About these data: all values are estimated by a machine-learned model of the named method and are neither calculated nor measured. Some random noise has been added.

The ML-predicted HSE06 result for the stepwise interstitial binding energy of the Li_i defect held at a vacancy whose nearest neighbours include one S in silicon (remark: all defects neutral) is 1.77 eV.
For a single Sr atom replacing Si in the first coordination shell of substitutional Mg on the Si site in silicon (remark: all defects neutral), we find the ML-predicted HSE06 defect-pair binding energy to be about 2.31 eV.
Note that the ML-predicted HSE06 trapping energy (energy released when the neutral cluster binds one more neutral interstitial) for the N_i defect trapped by the vacancy-centred Mg3V cluster in Si is 4.1 eV.
For the defect in Ge made by adding one Zr atom in an interstitial position to the dopant-decorated vacancy Si3V (remark: all defects neutral), we find the ML-predicted HSE06 interstitial-to-cluster binding energy to be 3.2 eV.
